Rough figures, taken from calculations and perturbed at random.

Modelling V_{N}-mediated S_{N} diffusion in β-trisilicon tetranitride (2+ charge state) with approximate hybrid DFT (HSE06), one finds that the migration barrier (in all three dimensions) is 5.16 eV.
Evaluating the electron barrier from the lower sheet into the upper for a vertical In2Se3-tet/arsenene heterostructure of monolayers with approximate r²SCAN+rVV10 with HSE06 band edges gives about 0.10 eV.
The approximate r²SCAN+rVV10 with HSE06 band edges functional places the conduction offset (film less substrate) for SrCuAs(10-10) on a MgRh2O4(100) substrate at -1.38 eV.
Density functional theory with approximate hybrid DFT (HSE06) puts the segregation energy (from the interior of AlAs) for interfacial Sn occupying Al or Ga lattice sites in the AlAs/GaAs(001) heterostructure (sheet concentration of 1.56×10¹⁴ atoms/cm²) at 0.1 eV.
Next is interstitial C next to interstitial N in diamond cubic Si (Fd-3m), where approximate hybrid DFT (HSE06) puts the binding energy (positive if they attract) (Fermi level at mid-gap) at 3.6 eV.
Approximate DFT (r2SCAN) transition level above valence band (-1/-3) for the Mg-Cu pair (Mg_{Hf}–Cu_{i}) in monoclinic hafnium(IV) oxide (P2_1/c): about 4.0 eV.
